Calculated results with some random noise added

approximate HSE06 predicts that a complex of a carbon-on-oxygen substitution and a sulfur-on-oxygen substitution (CO–SO) in alpha-quartz SiO₂ (P3₂21) (remark: C_O–S_O(-2) has rearranged away from the named sites) has a pair binding energy for C_{O}′′ + S_{O}× -> (C_{O}–S_{O})′′ (energy cost of separating the pair) of 1.48 eV.
approximate HSE06 predicts that Si on C's site next to Sn on C's site in C (Fd-3m) has a pair binding energy for Si_{C}× + Sn_{C}× + h⁺ -> (Si_{C}–Sn_{C})• (energy cost of separating the pair) of -2.06 eV.
approximate HSE06 gives a complex of a nitrogen-on-oxygen substitution and a vacancy on the aluminum sublattice (NO–VAl) in θ-Al₂O₃ (remark: N_O–v_Al(+2) can rearrange into a lower defect; N_O–v_Al can rearrange into a lower defect) a transition level ε(2+/+) measured from the VBM of 1.49 eV.
approximate HSE06 predicts that a complex of a titanium-on-silicon substitution and a vacancy on the nitrogen sublattice (TiSi–VN) in β-Si₃N₄ (P6₃/m) has a transition level ε(3+/+) measured from the VBM of 0.7 eV.
approximate HSE06 gives a complex of a carbon antisite on the silicon site and a nitrogen-on-carbon substitution (CSi–NC) in 4H-SiC a pair binding energy for neutral defects (energy cost of separating the pair) of 1.64 eV.
approximate HSE06 gives a complex of a sulfur-on-nitrogen substitution and interstitial nitrogen (S_{N}–Nᵢ) in hexagonal GaN (remark: the host may rearrange around S_N–N_i(+2)) a pair binding energy for S_{N}• + Nᵢ• -> (S_{N}–Nᵢ)•• (energy cost of separating the pair) of -2.47 eV.
approximate HSE06 gives a complex of a nitrogen-on-oxygen substitution and a tantalum-on-zirconium substitution (NO–TaZr) in monoclinic ZrO₂ an acceptor ionization energy (0/-) of 5.01 eV.
approximate HSE06 gives a complex of a vacancy on the oxygen sublattice and hydrogen in an interstitial position (V_{O}–Hᵢ) in cubic Cu₂O (Pn3̄m) a pair binding energy for neutral defects (energy cost of separating the pair) of 0.14 eV.
approximate HSE06 predicts that a complex of a fluorine-on-oxygen substitution and a nitrogen-on-oxygen substitution (FO–NO) in o-HfO₂ (Pca2₁) has a pair binding energy for Fermi level in the middle of the gap (energy cost of separating the pair) of 0.16 eV.
approximate HSE06 predicts that a complex of a carbon-on-oxygen substitution and an yttrium-on-zirconium substitution (CO–YZr) in monoclinic ordered Hf₀.₅Zr₀.₅O₂ (Pc) (compositionally ordered alloy) has a pair binding energy for C_{O}′ + Y_{Zr}′ -> (C_{O}–Y_{Zr})′′ (energy cost of separating the pair) of -0.07 eV.
approximate HSE06 predicts that Al on Ti's site next to a vacancy of Sr in tetragonal SrTiO3 (I4/mcm) (remark: sensitive to the host's soft mode; the perfect host can distort, which the reference lacks; the host may rearrange around Al_Ti–v_Sr(0); the host may rearrange around v_Sr(0)) has a pair binding energy for neutral defects (energy cost of separating the pair) of 0.53 eV.
approximate HSE06 gives a carbon-on-nitrogen substitution (CN) in orthorhombic Si₂N₂O (Cmc2₁) a transition level ε(+/0) measured from the VBM of 0.2 eV.
approximate HSE06 predicts that a complex of an oxygen-on-nitrogen substitution and a zirconium-on-aluminum substitution (ON–ZrAl) in 2H-AlN has a pair binding energy for O_{N}• + Zr_{Al}× -> (O_{N}–Zr_{Al})• (energy cost of separating the pair) of 0.19 eV.
approximate HSE06 gives a complex of a silicon-on-gallium substitution and hydrogen in an interstitial position (Si_{Ga}–Hᵢ) in β-Ga₂O₃ (C2/m) a pair binding energy for neutral defects (energy cost of separating the pair) of -0.01 eV.
approximate HSE06 gives a complex of a platinum substitutional and sodium in an interstitial position (Pt_{Si}–Naᵢ) in diamond cubic Si (Fd3̄m) an acceptor ionization energy (0/-) of 0.81 eV.
approximate HSE06 predicts that a complex of a fluorine-on-oxygen substitution and a nitrogen-on-oxygen substitution (FO–NO) in cubic MgO (Fm3̄m) has a transition level ε(2+/+) measured from the VBM of 0.83 eV.
approximate r2SCAN predicts that vacancy-assisted diffusion of substitutional molybdenum on nickel sites in cubic Ni (Fm3̄m) (fcc) has an E_mig for 3D diffusion of 0.86 eV.
approximate HSE06 gives Cl on S's site next to interstitial H in 2H-WS2 (P63/mmc) a pair binding energy for Cl_{S}• + Hᵢ• -> (Cl_{S}–Hᵢ)•• (energy cost of separating the pair) of -0.23 eV.
approximate HSE06 gives a complex of an antimony-on-tin substitution and a vacancy on the tin sublattice (SbSn–VSn) in cassiterite (SnO₂) (remark: the host may rearrange around Sb_Sn–v_Sn(0); Sb_Sn–v_Sn can rearrange into a lower defect) a transition level ε(0/2-) measured down from the CBM of 1.04 eV.
approximate HSE06 gives an aluminum–oxygen divacancy (VAl–VO) in rhombohedral LaAlO₃ a pair binding energy for V_{Al}′′′ + V_{O}× -> (V_{Al}–V_{O})′′′ (energy cost of separating the pair) of 0.2 eV.
approximate r2SCAN predicts that Cl migration by the interstitial mechanism in La2O3 (P-3m1) (hexagonal, charge -1) (remark: In r2SCAN a form with the displaced host atom further from the guest, or the host further rearranged, lies up to 0.4 eV below the lowest compact form) has a migration barrier in the (0 0 1) plane of 0.71 eV.
approximate HSE06 predicts that a complex of a carbon-on-nitrogen substitution and a carbon-on-nitrogen substitution (CN–CN) in h-BN (P6₃/mmc) has a pair binding energy for C_{N}× + C_{N}× -> (C_{N}–C_{N})× (energy cost of separating the pair) of -0.07 eV.
approximate HSE06 predicts that a complex of a fluorine-on-oxygen substitution and a vacancy on the oxygen sublattice (FO–VO) in alpha-SnO has a pair binding energy for F_{O}• + V_{O}× -> (F_{O}–V_{O})• (energy cost of separating the pair) of -0.13 eV.
approximate HSE06 gives a complex of a chlorine-on-oxygen substitution and a tin-on-zinc substitution (ClO–SnZn) in B4 ZnO a pair binding energy for neutral defects (energy cost of separating the pair) of -0.25 eV.
approximate HSE06 predicts that La on Hf's site next to Si on Hf's site in HfSiO4 (I41/amd) has a transition level ε(2-/3-) measured from the VBM of 5.94 eV.
approximate HSE06 predicts that a complex of a cadmium-on-indium substitution and a magnesium-on-indium substitution (CdIn–MgIn) in cubic InP (F4̄3m) has a pair binding energy for Cd_{In}′ + Mg_{In}′ + h⁺ -> (Cd_{In}–Mg_{In})′ (energy cost of separating the pair) of 0.15 eV.